| Compound | Space group | Method | Result |
|---|---|---|---|
| Cs2CaGeCl6 | Fm-3m | ML-HSE | estimated band gap Eg 4.7 eV |
| Y4Ag2In5 | P2/m | ML-r²SCAN | plasma energy 3.8 eV |
| Sc3MoGa2 | P-3m1 | ML-r2SCAN, quasi-harmonic to first order | r²SCAN orientation-averaged coefficient of linear thermal expansion at 300 K 10 ×10⁻⁶ K⁻¹ |
| Zr2Te | P-62m | ML-GGA-PBEsol | E_f -0.6 eV atom⁻¹ |